Surrogate-model predictions

formula	space group	case	method	migration barrier [eV]
GaP	F-43m	Ta migration by the interstitial mechanism, zinc-blende, charge +3	surrogate r²SCAN	1.77
zinc selenide (ZnSe)	F-43m, cubic	interstitial Ge diffusion, zinc-blende, +2 charge state	ML-predicted r²SCAN	0.85
Al2O3	C2/m	C migration by the vacancy mechanism, θ-phase, on Al's site, paired with a vacancy of Al, charge -2	ML-r²SCAN	3.49
Si	Fd-3m, cubic	interstitial Hf diffusion, diamond-cubic, +2 charge state	ML-predicted r²SCAN	1.95
titanium oxide (TiO2)	I4_1/amd, tetragonal	interstitial As diffusion, anatase, +1 charge state	ML-HSE	1.28
indium oxide (In2O3)	Ia-3, cubic	interstitial H diffusion, bixbyite, +1 charge state	surrogate HSE	0.89
Mo	Im-3m, cubic	diffusion of the S_Mo-V_Mo complex, bcc	surrogate r²SCAN	1.42
SiO2	P3221	N migration by the vacancy mechanism, α-quartz, on O's site, paired with a vacancy of O, charge 0	ML-predicted HSE	4.68
FOY	R-3m, rhombohedral	interstitial S diffusion, rhombohedral, +2 charge state	ML-predicted HSE	1.59
HfSiO4	I41/amd	Ge migration by the interstitial mechanism, zircon-type, charge +2	surrogate r²SCAN	0.82
copper oxide (Cu2O)	Pn-3m, cubic	interstitial Mn diffusion, cuprite, neutral	ML-estimated HSE	0.48
CdTe	F-43m	Mo migration by the interstitial mechanism, zinc-blende, charge +3	estimated r²SCAN	1.28
tungsten sulfide (WS2)	P6_3/mmc, hexagonal	interstitial Li diffusion, bulk 2H, +1 charge state	surrogate HSE	0.53
magnesium oxide (MgO)	Fm-3m, cubic	diffusion of the P_O-V_O complex, rock-salt, +1 charge state	ML-r²SCAN	3.11
gallium arsenide (GaAs)	F-43m, cubic	interstitial W diffusion, zinc-blende, neutral	ML-r²SCAN	1.28
Ti	P6_3/mmc, hexagonal	diffusion of the N_Ti-V_Ti complex, hcp	surrogate r²SCAN	1.59